Estimates for ideal, clean interfaces

CuZn(110) on VN(110) (rock salt structure) was studied in ML-r²SCAN+rVV10 (remark: this method has passed no lab check, and failed one on pairs that react), where its work of separation equals 2.73 J/m². a film of VH2(111) [Fm-3m] on AlAs(110) [F-43m] was studied in ML-r²SCAN+rVV10 (remark: this method failed a lab check: work of separation), where its work of separation equals 0.91 J/m².